Estimates, from a fitted model

Each compound, then its ML-estimated energy gap [electron-volts]
orthorhombic RbYGeSe₄ (P2₁2₁2₁, No. 19): 2.23
Li₃Ta₃(BO₆)₂: 4.57
yttrium scandium copper sulfide YScCuS₃: 1.74
Ba₂Mn₀.₇Ni₀.₃Ag₁.₈₆Se₂O₂: 1.20
Cs₂TeSe₄: 1.56
BaLaAuS3: 2.48
Te₃Sn₂Ru₂: 0.21
bismuth cadmium telluride Bi₁.₆Cd₆.₄Te₉: 0.84
Sr₀.₀₅Eu₃.₉₅Cl₆O: 2.94
Sm0.4Nd0.6ScO3: 5.37
Gd(DyS₂)₃: 2.08
Cs2PbI5.9Br0.1: 1.66
strontium titanium chloride SrTi₀.₀₄Cl₁.₉₆: 5.59
HgIn4Sb4Se (R3m): 0.12
Cs₁.₉K₀.₁AgBiBr₆: 2.14
AgYGeSe₄: 1.73